| formula | method | remark | static relative permittivity εr |
|---|---|---|---|
| non-crystalline 42.9Ta₂O₅–38.6ZrO₂–18.6SiO₂ (mol%) | ML-r2SCAN | a learned potential made the glass | 16.6 |
| non-crystalline Ge₃₅Si₂₀Te₄₅ | ML-r2SCAN | a learned potential made the glass | 19.8 |